1. SnIn2Nb6S10O5 (R3m): ML-r2SCAN+rVV10 formation energy per atom -1.54 eV per atom